The numbers that follow are not calculations or measurements: all are machine-learned estimates of what the specified method would give. Some random noise has been added.

Using estimated HSE06, we find that the complex binding energy (sum of the two neutral formation energies minus that of the neutral pair) for the nearest-neighbour pair of the Pd interstitial and substitutional Nb on the Ti site in SrTiO3 is 0.6 eV.
With estimated HSE06, the neutral complex binding energy for a complex of a single Ti atom replacing Zn and interstitial B at nearest-neighbour separation in wurtzite ZnO is about -0.3 eV.
We report the estimated HSE06 binding energy (neutral pair relative to its separate neutral parts, positive if bound) for substitutional P on the O site and Mg on the Si sublattice in adjacent positions in the SiO2 lattice as 5.1 eV.
What does estimated HSE06 give for the binding energy (neutral pair relative to its separate neutral parts, positive if bound) of zinc-blende CdTe with interstitial Sc sitting right next to one Pt atom in an interstitial position? 1.5 eV.
The entry for a single P atom replacing B adjacent to the Co-on-B substitution in BAs (F-43m) records the estimated HSE06 binding energy (cost of moving the two defects far apart, all species neutral) as 1.19 eV.
The defect-pair binding energy (all species neutral, positive for attraction) that estimated HSE06 assigns to F at an interstitial site and Sn on the Zn sublattice in adjacent positions in the ZnSe lattice is 3.73 eV.
For the nearest-neighbour pair of an extra Na atom between lattice sites and a single C atom replacing N in β-Si3N4, the neutral complex binding energy at the estimated HSE06 level of theory is about 3.9 eV.
For reference, the estimated HSE06 pairing energy (isolated neutral defects minus neutral pair, positive if bound) for the 1NN complex of the Bi_O substitutional defect with Co at a site normally held by Hf in HfO2 (Pca21) is 4.79 eV.
Q: What is the estimated HSE06 binding energy (drop in energy from two distant neutral defects to one neutral pair) for one Zr atom in an interstitial position directly beside O at a site normally held by C in diamond? A: about 7.8 eV.
Here the binding energy (cost of moving the two defects far apart, all species neutral) for Sb substituting for O paired with a single Ru interstitial at nearest-neighbour distance in anatase TiO2 is given by estimated HSE06 as about 1.4 eV.
With estimated HSE06, the pairing energy (isolated neutral defects minus neutral pair, positive if bound) for monolayer MoSe2 with an extra Mn atom on the monolayer sitting right next to a single Co atom replacing Mo is 3.10 eV.
For the nearest-neighbour configuration of substitutional S on the Se site and the N-on-Se substitution in monolayer MoSe2, the estimated HSE06 neutral binding energy (referenced to the two isolated neutral defects, positive if pairing is favoured) is 0.7 eV.
In estimated HSE06, the pair dissociation energy (energy needed to split the neutral pair into isolated neutral defects) associated with a pair of adjacent defects in cuprite Cu2O comprising Pd substituting for Cu and an extra Ta atom between lattice sites is 1.10 eV.
The pair binding energy obtained with estimated HSE06 for one S atom in place of a host As atom paired with Li occupying one Ga site at nearest-neighbour distance in GaAs (remark: all defects neutral) is 2.1 eV.
With the estimated HSE06 functional, the pair binding strength (energy by which the neutral pair lies below its separate neutral constituents) for interstitial Mo immediately neighbouring one B atom in an interstitial position in quartz-type GeO2 works out to 1.3 eV.
Within the estimated HSE06 approximation, the neutral binding energy (referenced to the two isolated neutral defects, positive if pairing is favoured) for N at a site normally held by S and Si on the W sublattice on neighbouring sites in monolayer WS2 takes the value 0.9 eV.
For the V_Ti defect in the first coordination shell of a vacancy on the Ti sublattice in TiO2 (I41/amd), the pair binding energy (energy of the isolated neutral defects minus that of the neutral pair) expected from estimated HSE06 is 1.18 eV.
As for β-Si3N4 with an extra Ti atom between lattice sites sitting right next to the Nb interstitial (remark: all defects neutral), the defect-defect binding energy with estimated HSE06 comes out at 1.7 eV.
